# Neural-network predictions for possibly hypothetical materials (not first-principles results)

amorphous Ga52S48 by ML-r2SCAN+rVV10 (remark: a learned potential made the glass) -> energy of formation -0.61 eV per atom
amorphous Mo68N18Si10B4 by ML-DFT-r2SCAN (remark: a learned potential made the glass) -> energy of formation -0.07 eV per atom
Co63Al21Fe6Zr10 glass by ML-DFT-r2SCAN (remark: a learned potential made the glass) -> energy of formation -0.12 eV per atom
amorphous 48La2O3-29Al2O3-23K2O (mol%) by ML-r2SCAN+rVV10 (remark: a learned potential made the glass) -> energy of formation -3.29 eV per atom
amorphous Hf69La31 oxynitride with 15% N by ML-r2SCAN+rVV10 (remark: a learned potential made the glass) -> energy of formation -3.44 eV per atom
amorphous 50HfO2-33PbO-17ZrO2 (mol%) by ML-r2SCAN+rVV10 (remark: a learned potential made the glass) -> energy of formation -3.08 eV per atom
amorphous Te58Zn29Sn7Ge6 oxide by ML-r2SCAN+rVV10 (remark: a learned potential made the glass) -> energy of formation -1.32 eV per atom
amorphous Fe36Ni22Nb29Si13 by ML-DFT-r2SCAN (remark: a learned potential made the glass) -> energy of formation -0.09 eV per atom
amorphous 52.4Ta2O5-38.7SnO2-8.9Ga2O3 (mol%) by ML-r2SCAN+rVV10 (remark: a learned potential made the glass) -> energy of formation -2.66 eV per atom
amorphous Cu37Te48S15 by ML-r2SCAN+rVV10 (remark: a learned potential made the glass) -> energy of formation -0.02 eV per atom
non-crystalline silicon barium lanthanum boron oxynitride (Ba/(Si+Ba+La+B) = 0.06, La/(Si+Ba+La+B) = 0.03, B/(Si+Ba+La+B) = 0.03, N/(N+O) = 0.06) by ML-r2SCAN+rVV10 (remark: a learned potential made the glass) -> energy of formation -2.87 eV per atom
amorphous Hf0.85Lu0.15O1.547N0.252 by ML-r2SCAN+rVV10 (remark: a learned potential made the glass) -> energy of formation -3.45 eV per atom
amorphous 92Al2O3-8Y2O3 (mol%) by ML-r2SCAN+rVV10 (remark: a learned potential made the glass) -> energy of formation -3.29 eV per atom
amorphous B82P13Ti5 by ML-DFT-r2SCAN (remark: a learned potential made the glass) -> energy of formation -0.05 eV per atom
amorphous 81.1SnO2-8.1In2O3-10.8ZrO2 (mol%) by ML-r2SCAN+rVV10 (remark: a learned potential made the glass) -> energy of formation -1.94 eV per atom
amorphous Al0.76Y0.24O0.571N0.619 by ML-r2SCAN+rVV10 (remark: a learned potential made the glass) -> energy of formation -2.33 eV per atom
amorphous Hf66Lu27Al7 oxide by ML-r2SCAN+rVV10 (remark: a learned potential made the glass) -> energy of formation -3.73 eV per atom
amorphous Si0.91Ca0.09O1.206N0.469 by ML-r2SCAN+rVV10 (remark: a learned potential made the glass) -> energy of formation -2.39 eV per atom
amorphous Si57Al28Zr15 oxynitride with 24% N by ML-r2SCAN+rVV10 (remark: a learned potential made the glass) -> energy of formation -2.61 eV per atom
amorphous B52Ni20Sr28 by ML-DFT-r2SCAN (remark: a learned potential made the glass) -> energy of formation -0.20 eV per atom
Ca60Ni28Ge12 glass by ML-DFT-r2SCAN (remark: a learned potential made the glass) -> energy of formation -0.11 eV per atom
amorphous Co78Fe13B9 by ML-DFT-r2SCAN (remark: a learned potential made the glass) -> energy of formation 0.07 eV per atom
amorphous Cr57Hf26Ti17 oxide by ML-r2SCAN+rVV10 (remark: a learned potential made the glass) -> energy of formation -2.72 eV per atom
amorphous Ge15Si8Te77 by ML-r2SCAN+rVV10 (remark: a learned potential made the glass) -> energy of formation 0.07 eV per atom
amorphous 79ZrO2-13HfO2-8TiO2 (mol%) by ML-r2SCAN+rVV10 (remark: a learned potential made the glass) -> energy of formation -3.66 eV per atom
amorphous 78.6SiO2-15.6Al2O3-5.8CaO (mol%) by ML-r2SCAN+rVV10 (remark: a learned potential made the glass) -> energy of formation -3.04 eV per atom
amorphous Al0.79Si0.21O1.442N0.109 by ML-r2SCAN+rVV10 (remark: a learned potential made the glass) -> energy of formation -3.00 eV per atom
amorphous 90.1SiO2-9.9Li2O (mol%) by ML-r2SCAN+rVV10 (remark: a learned potential made the glass) -> energy of formation -2.91 eV per atom
amorphous Ni74Ta13Al13 oxide by ML-r2SCAN+rVV10 (remark: a learned potential made the glass) -> energy of formation -2.11 eV per atom
amorphous 76.5TiO2-13P2O5-10.5B2O3 (mol%) by ML-r2SCAN+rVV10 (remark: a learned potential made the glass) -> energy of formation -2.97 eV per atom
amorphous H (density 3.464 g/cm³) by ML-r2SCAN+rVV10 (remark: a learned potential made the glass) -> energy of formation -0.06 eV per atom
amorphous Sb37Ge13Se50 by ML-r2SCAN+rVV10 (remark: a learned potential made the glass) -> energy of formation -0.12 eV per atom